Learned estimates of DFT results for materials that may not exist (not simulated directly):

formula	symmetry	case	functional	remark	result
Rb$_2$ZnGa$_2$S$_5$	Cm	point defect H$_{\mathrm{i}}$	an ML model of the study of a defect (r2SCAN, against HSE06's band edges)	further charges may be stable	defect's formation energy in mid-gap, under the growth that favours it 1.28 eV
CaCdTe2	I-42d	F on Te's site, in the growth that favours it most	ML-r2SCAN+rVV10 with HSE06 band edges	further charges may be stable	formation energy with Fermi level in mid gap 1.53 eV
MgCdTeSe	R3m	point defect C$_{\mathrm{Te}}$, optimal growth conditions for forming the defect	ML-r2SCAN+rVV10 with HSE06 band edges	further charges may be stable	formation energy with Fermi level in mid gap 3.91 eV
KBaYZr$_2$O$_7$	P2$_1$/c	point defect V$_{\mathrm{O}}$, optimal growth conditions for forming the defect	ML-r2SCAN with HSE06 band edges	further charges may be stable	formation energy with Fermi level in mid gap -1.38 eV
Mg$_3$Al$_2$N$_4$	C2/c	point defect H$_{\mathrm{i}}$	an ML model of the study of a defect (r2SCAN, against HSE06's band edges)	further charges may be stable	defect's formation energy in mid-gap, under the growth that favours it 1.10 eV
Zr$_2$SO$_4$(AsO$_4$)$_2$	Pbcn	point defect S$_{\mathrm{i}}$, optimal growth conditions for forming the defect	ML-r2SCAN with HSE06 band edges	further charges may be stable	formation energy with Fermi level in mid gap 4.68 eV
AlP	F$\bar{4}$3m	point defect Fe$_{\mathrm{Al}}$	an ML model of the study of a defect (r2SCAN, against HSE06's band edges)	further charges may be stable	defect's formation energy in mid-gap, under the growth that favours it 1.55 eV
Al4CO4	Cmc21	N on O's site, in the growth that favours it most	ML-r2SCAN with HSE06 band edges	further charges may be stable	formation energy with Fermi level in mid gap 2.20 eV
MgSnNP	I2$_1$2$_1$2$_1$	point defect V$_{\mathrm{Sn}}$, optimal growth conditions for forming the defect	ML-r2SCAN+rVV10 with HSE06 band edges	further charges may be stable	formation energy with Fermi level in mid gap 3.19 eV
Er(BF$_4$)$_3$	P6$_3$/m	point defect Si$_{\mathrm{B}}$, optimal growth conditions for forming the defect	ML-r2SCAN with HSE06 band edges	further charges may be stable	formation energy with Fermi level in mid gap 0.35 eV
LiGaTe2	I-42d	Ga on Te's site, in the growth that favours it most	ML-r2SCAN+rVV10 with HSE06 band edges	further charges may be stable	formation energy with Fermi level in mid gap 2.48 eV
BiSbTe$_2$S	R3m	point defect Bi$_{\mathrm{i}}$, optimal growth conditions for forming the defect	ML-r2SCAN with HSE06 band edges	further charges may be stable	formation energy with Fermi level in mid gap 1.43 eV
SiSeS	P2$_1$/c	point defect Fe$_{\mathrm{Si}}$	an ML model of the study of a defect (r2SCAN+rVV10, against HSE06's band edges)	further charges may be stable	defect's formation energy in mid-gap, under the growth that favours it 0.82 eV
Cu$_3$PSe$_2$S$_2$	Pmn2$_1$	point defect Pt$_{\mathrm{P}}$	an ML model of the study of a defect (r2SCAN, against HSE06's band edges)	further charges may be stable	defect's formation energy in mid-gap, under the growth that favours it 1.90 eV
BeSc$_2$S$_4$	Fd$\bar{3}$m	point defect S$_{\mathrm{Be}}$, optimal growth conditions for forming the defect	ML-r2SCAN with HSE06 band edges	further charges may be stable	formation energy with Fermi level in mid gap 1.80 eV
LiPaGeS$_4$	Imma	point defect V$_{\mathrm{S}}$, optimal growth conditions for forming the defect	ML-r2SCAN+rVV10 with HSE06 band edges	further charges may be stable	formation energy with Fermi level in mid gap 1.70 eV